Learned estimates of DFT results (not calculations)

Q: What does ML-r2SCAN+rVV10 give for a film of α-Nd$_{2}$S$_{3}$(101) on hexagonal MoSe$_{2}$(0001)?
A: The interface dipole potential is -0.01 eV.